# Properties predicted by machine learning for known or invented materials (not simulated directly)

Calculations on TiZrFeAg intermetallic (F4̄3m) with ML-DFT (r2SCAN) yield an Im(ε) at 633 nm of 17.4.